Predictions of a model fitted to DFT (not first-principles results).

TiRe/Si(110) Schottky contact, with As segregated at the interface; ML-r2SCAN; interfacial energy σ 0.17 J/m²
Er5Si3/O-terminated diamond(100) Schottky contact; ML-r2SCAN; interfacial energy σ -5.34 J/m²
Pd2Ga/GaN(000-1) Schottky contact; ML-r2SCAN; interfacial energy σ 1.72 J/m²
Zr/Ge(111) Schottky contact; ML-r2SCAN; interfacial energy σ -2.09 J/m²
ReB2/GaAs(110) Schottky contact; ML-r2SCAN; interfacial energy σ 2.74 J/m²
SrGe/InAlAs2(001) Schottky contact; ML-r2SCAN; interfacial energy σ -0.41 J/m²
CaAl2/4H-SiC(000-1) Schottky contact; ML-r2SCAN; interfacial energy σ 1.41 J/m²
RhIn on InP(001); ML-r2SCAN; interfacial energy σ 0.71 J/m²